Formula & Space group & Functional & Estimated bandgap energy [eV] \\
\hline
Li$_2$N$_2$O$_2$PSc & Pmn2$_1$ & ML-HSE06 & 4.57 \\
Cl$_8$Gd$_4$H$_3$K & Pm & ML-HSE06 & 1.00 \\
Ba$_3$P$_3$Sc & Pnma & ML-HSE06 & 1.71 \\
CdCl$_6$Mn$_2$ & P6$_3$mc & ML-HSE06 & 4.62 \\
AlPt$_4$Rh & C2/m & ML-HSE06 & 0.00 \\
BiAl2O5 & Pnma & ML-G0W0 with spin-orbit coupling & 2.07 \\
SnCl$_4$ (tetrachlorostannane) & P2$_1$/c & ML-HSE06 & 4.77 \\
YFeH4 & Cmcm & ML-HSE06 & 0.18 \\